Estimates for ideal, clean interfaces

1. Ca(111) [Fm-3m] on Si3N4(0001) [P63/m]: ML-predicted r2SCAN+rVV10 (remark: this method failed a lab check: work of separation) work of separation 3.2 J m-2